Values estimated by a neural network (not calculations).

Within ML-r²SCAN+rVV10, the ML antimonene/Ti(11-20) interface is found to have an unrelaxed W_sep of 5.58 J m⁻².
the ML BiOBr/Ti2CCl2 interface was studied in ML-r²SCAN+rVV10, where its unrelaxed W_sep equals 0.22 J m⁻².
the ML WSi2N4/Ta(111) interface was studied in ML-r²SCAN+rVV10, where its unrelaxed W_sep equals 0.53 J m⁻².
Within ML-r²SCAN+rVV10, the ML phosphorene/graphite interface is found to have an unrelaxed W_sep of 0.34 J m⁻².
the ML MoS2/TiS2 interface was studied in ML-r²SCAN+rVV10, where its unrelaxed W_sep equals 0.28 J m⁻².
the ML BiOI/ZrTe2 interface was studied in ML-r²SCAN+rVV10, where its unrelaxed W_sep equals 0.22 J m⁻².
the ML BiOI/Ga(010) interface was studied in ML-r²SCAN+rVV10, where its unrelaxed W_sep equals 0.26 J m⁻².
the ML PbI2/Co(10-10) interface was studied in ML-r²SCAN+rVV10, where its unrelaxed W_sep equals 0.58 J m⁻².